Estimated by a model fitted to DFT

crystal & method & remark & work of separation W$_{sep}$ [J/m2] \\
\hline
cubic nickel disilicide (110) on top of cubic rhodium(100) & ML-r2SCAN+rVV10 & - & 4.68 \\
cubic LaNi$_2$(100) on top of cubic lanthanum stannate (100) & ML-r2SCAN+rVV10 & this method failed a lab check: work of separation & 4.28 \\
P4/mbm V3B2(100) on P-3m1 HfS2(0001) & ML-r2SCAN+rVV10 & this method failed a lab check: work of separation & 1.84 \\
cubic Mo$_3$Ga(100) on top of orthorhombic dicobalt silicide (100) & ML-r2SCAN+rVV10 & - & 5.03 \\